Surrogate-model predictions

I4/mmm La2BiO2(103) on Fm-3m Co2MnGa(110) by estimated r2SCAN+rVV10 -> work of separation 1.7 J/m2
ScAl₃ (111) [Pm3̄m] on top of Ag₂F (101̄0) [P3̄m1] by estimated r2SCAN+rVV10 -> work of separation 2.7 J/m2
ZrC (100) [Fm3̄m] on top of ScSi (111) [Cmcm] by estimated r2SCAN+rVV10 -> work of separation 2.1 J/m2
BaNbO₃ (100) [Pm3̄m] on top of Pt (111) [Fm3̄m] by estimated r2SCAN+rVV10 -> work of separation 3.5 J/m2
YH₂ (111) [Fm3̄m] on top of AgGaS₂ (110) [I4̄2d] by estimated r2SCAN+rVV10 (remark: this method failed a lab check: work of separation) -> work of separation 1.4 J/m2
HfRu (110) [Pm3̄m] on top of V₅Si₃ (110) [I4/mcm] by estimated r2SCAN+rVV10 -> work of separation 4.4 J/m2
Cu(001) on MoSi2(101) (molybdenum disilicide structure) by estimated r2SCAN+rVV10 (remark: this method has passed no lab check, and failed one on pairs that react) -> work of separation 3.3 J/m2
Tc (0001) [P6₃/mmc] on top of CdTe (111)B [F4̄3m] by estimated r2SCAN+rVV10 (remark: this method failed a lab check: work of separation) -> work of separation 1.9 J/m2
Sr₂Nb₅O₉ (001) [P4/mmm] on top of Ag (111) [Fm3̄m] by estimated r2SCAN+rVV10 -> work of separation 1.1 J/m2
V (100) [Im3̄m] on top of NbB₂ (101̄1) [P6/mmm] by estimated r2SCAN+rVV10 -> work of separation 4.4 J/m2
Immm Nb3B4(001) on I4/mcm Ta2B(211) by estimated r2SCAN+rVV10 -> work of separation 5 J/m2
Al(001) on Sr-ended SrZrO3(101) (orthorhombic perovskite structure) by estimated r2SCAN+rVV10 (remark: this method failed a lab check: a work of adhesion's change between two substrates) -> work of separation 1.1 J/m2
interface between Cu (111) and B-type pentoxide-structured Ta₂O₅ (111) by estimated r2SCAN+rVV10 (remark: this method failed a lab check: a work of adhesion's change between two substrates) -> work of separation 0.9 J/m2
BiO₂ (100) [C2/c] on top of ZnS (100) [F4̄3m] by estimated r2SCAN+rVV10 -> work of separation 1.4 J/m2
interface between Be (0001) and aluminium diboride-structured MgB₂ (101̄1) by estimated r2SCAN+rVV10 (remark: this method has passed no lab check, and failed one on pairs that react) -> work of separation 2.6 J/m2
ZrRu (110) [Pm3̄m] on top of Cu (100) [Fm3̄m] by estimated r2SCAN+rVV10 -> work of separation 3.6 J/m2
Ca₂PI (101̄4) [R3̄m] on top of GaSb (100) [F4̄3m] by estimated r2SCAN+rVV10 -> work of separation 0.8 J/m2
CoGe (001) [C2/m] on top of W₂C (111) [Pbcn] by estimated r2SCAN+rVV10 -> work of separation 4.7 J/m2
interface between Al₃Sc (111) and scheelite-structured PbWO₄ (001) by estimated r2SCAN+rVV10 (remark: this method failed a lab check: a work of adhesion's change between two substrates) -> work of separation 1.1 J/m2
interface between Ba (110) and β-YF3-structured YF₃ (111) by estimated r2SCAN+rVV10 (remark: this method failed a lab check: a work of adhesion's change between two substrates) -> work of separation 0.7 J/m2
TiW (111) [Fd3̄m] [bcc (111)] on top of PrH₂ (110) [Fm3̄m] by estimated r2SCAN+rVV10 -> work of separation 2.5 J/m2
LuIr₂ (111) [Fd3̄m] on top of V₅Si₃ (101) [I4/mcm] by estimated r2SCAN+rVV10 -> work of separation 5 J/m2
MoO₂ (001) [P4₂/mnm] on top of TiAl₃ (001) [I4/mmm] by estimated r2SCAN+rVV10 -> work of separation 2.9 J/m2
PdSb₂ (111) [Pa3̄] on top of Ta₂AlC (0001) [P6₃/mmc] by estimated r2SCAN+rVV10 -> work of separation 3.4 J/m2
F-43m CuI(100) on P-4m2 AlInAs2(100) [zincblende (110)] by estimated r2SCAN+rVV10 -> work of separation 0.6 J/m2
interface between Be (0001) and X2 oxyorthosilicate-structured Y₂SiO₅ (001) by estimated r2SCAN+rVV10 (remark: this method failed a lab check: a work of adhesion's change between two substrates) -> work of separation 1.1 J/m2
SmRh (110) [Pm3̄m] on top of In (101) [I4/mmm] by estimated r2SCAN+rVV10 -> work of separation 2 J/m2
LaPt₂ (111) [Fd3̄m] on top of BaMoO₃ (111) [Pm3̄m] by estimated r2SCAN+rVV10 -> work of separation 3.9 J/m2
MoGe₂ (001) [Pnma] on top of V₃Ge (110) [Pm3̄n] by estimated r2SCAN+rVV10 -> work of separation 4.6 J/m2
interface between Pd (001) and calcite-structured CaCO₃ (101̄4) by estimated r2SCAN+rVV10 (remark: this method failed a lab check: a work of adhesion's change between two substrates) -> work of separation 0.8 J/m2
Zr₅Al₃C (101̄0) [P6₃/mcm] on top of PbF₂ (110) [Fm3̄m] by estimated r2SCAN+rVV10 (remark: this method failed a lab check: work of separation) -> work of separation 1.6 J/m2
Sc₅Ge₃ (101̄0) [P6₃/mcm] on top of Zr₅Al₃C (101̄0) [P6₃/mcm] by estimated r2SCAN+rVV10 -> work of separation 3.5 J/m2